Compound & Symmetry & System & Functional & Result \\
\hline
Ba2CuAuN & P4/mmm & (100) surface & ML-BEEF-vdW, on RPBE's structures & energy of adsorption E_ad of sulfur at the BEEF-vdW level -2.42 eV \\
(101) Sr2Ga2O5 surface & Pnma & - & ML-BEEF-vdW, on RPBE's structures & energy of adsorption E_ad of oxygen at the BEEF-vdW level 1.97 eV \\
(110) GeCrNbO6 surface & P4_2nm & - & an ML model of the study of adsorption in HSE06 (starting from r²SCAN's structures) & CO adsorption energy (HSE06) -0.61 eV \\
(10-10) SmPdGa surface & P-62m & - & ML-RPBE & RPBE ΔE_ads(*Cl) -2.38 eV \\
(111) Ba7Ta3O2 surface & I4/mmm & - & an ML model of the study of adsorption in HSE06+D4 (starting from r²SCAN's structures) & ΔE_ads of O (HSE06-D4) -2.59 eV \\
(010) La4As3Se surface & Cmmm & - & an ML model of the study of adsorption in HSE06+D4 (starting from r²SCAN's structures) & HSE06-D4 adsorption energy of OH -0.93 eV \\
(010) Y3Sc4 surface & Cmcm & - & an ML model of the study of adsorption in HSE06 (starting from r²SCAN's structures) & HSE06 adsorption energy of O -3.64 eV \\
Zr3Cr4Si4 & Immm & (121) surface & ML-RPBE & RPBE ΔE_ads(*O) -2.05 eV \\
(0001) Al2Si surface & P-3 & - & ML-RPBE & E_ads of OH (RPBE) -0.80 eV \\
LaRh3O6 & Cmmm & (221) surface & ML-r2SCAN & r2SCAN-calculated adsorption energy E_ads for NH3 -1.63 eV \\
(100) Mg9PtAu8Sb9 surface & I-4m2 & - & ML-RPBE & E_ads of CH3 (RPBE) 0.83 eV \\
(001) Ti16GaCo4B3Mo12 surface & P4/nmm & - & ML-r2SCAN & O adsorption energy (r2SCAN) -2.48 eV \\
(0001) PuPtTe3 surface & P-31m & - & ML-r2SCAN & H adsorption energy (r2SCAN) 0.52 eV \\
BiPO4 & C2/m & (20-1) surface & an ML model of the study of adsorption in HSE06 (starting from r²SCAN's structures) & OH adsorption energy (HSE06) 2.29 eV \\
(131) CuCo5 surface & Cmmm & - & ML-RPBE & RPBE ΔE_ads(*O) -0.06 eV \\
ScHf3Zn8 & P3m1 & (01-11) surface & an ML model of the study of adsorption in HSE06 (starting from r²SCAN+rVV10's structures) & HSE06 adsorption energy of H -0.84 eV \\